Provenance: each value below was estimated by a machine-learned model emulating the named method, and none was calculated or measured. Some random noise has been added.

According to surrogate r²SCAN, the impurity-modified work of separation for an interface holding H at a dose of 4.4e14 cm^-2 between Pd (001) and PbF2 (111) (remark: not checked against measurements) equals 0.42 J/m².
We report the surrogate r2SCAN+rVV10 work of adhesion (energy per area to part the interface into relaxed surfaces, leaving the impurity where the energy is lower) for a film of Ni (111) on baddeleyite-type ZrO2 (001) with H at 0.40 monolayer coverage at the interface (remark: this method failed a lab check: a work of adhesion's change between two substrates) as about 1.0 J/m².
Note that the surrogate r²SCAN relaxed adhesion energy (work per area to split the interface, minimized over which surface keeps the impurity) for the Cu (111)/LaScO3 (100) interface with C at a coverage of 0.58 ML (remark: not checked against measurements) is about 0.7 J/m².
For the Ag (111)/VSi2 (11-21) interface with a sheet density of 5.7e14 O atoms per cm² (remark: not checked against measurements), surrogate r²SCAN gives the relaxed separation energy per unit area as 0.6 J/m².
The surrogate r2SCAN+rVV10 data give the relaxed adhesion energy (work per area to split the interface, minimized over which surface keeps the impurity) for an overlayer of Sn (100) on PtSi (210) with 2.8e14 C atoms per square centimetre at the buried interface (remark: this method has passed no lab check, and failed one on pairs that react) as 1.93 J/m².
